Estimated by a model fitted to DFT

Within ML-estimated r2SCAN+rVV10, cubic Co2MnGa(110)/cubic PtSn2(110) is found to have a work of interfacial separation of 2.43 J/m^2.

Within ML-estimated r2SCAN+rVV10, rhombohedral Ti2O3(0001)/cubic CdTe(111)B (remark: this method failed a lab check: work of separation) is found to have a work of interfacial separation of 0.48 J/m^2.

Within ML-estimated r2SCAN+rVV10, hexagonal Y5Ge3(10-10)/cubic CsF(100) (remark: this method failed a lab check: work of separation) is found to have a work of interfacial separation of 1.02 J/m^2.

Within ML-estimated r2SCAN+rVV10, tetragonal Nb3Si(100)/tetragonal TiAl(101) is found to have a work of interfacial separation of 3.59 J/m^2.

Pnma LaInO3(110) on P-3m1 MgBr2(0001) was studied in ML-estimated r2SCAN+rVV10, where its work of interfacial separation equals 0.27 J/m^2.

cubic BaSnO3(100)/cubic TiCoSb(100) was studied in ML-estimated r2SCAN+rVV10, where its work of interfacial separation equals 2.23 J/m^2.

orthorhombic Cr3C2(100)/hexagonal SrAg5(10-10) was studied in ML-estimated r2SCAN+rVV10, where its work of interfacial separation equals 2.31 J/m^2.

Pm-3n V3Sb(110) on R-3 Mo3Te4(01-12) was studied in ML-estimated r2SCAN+rVV10, where its work of interfacial separation equals 3.02 J/m^2.